Machine-learning estimates, not calculations

β-Si3N4, first-neighbour pair formed by an extra Na atom between lattice sites and Ti substituting for Si
functional: estimated HSE06
binding energy (positive if they attract) (Fermi level at mid-gap): 0.25 eV

monoclinic Ga2O3, Ca_Ga-V_O complex
functional: ML-HSE06
binding energy (positive if they attract) (Fermi level at mid-gap): 1.34 eV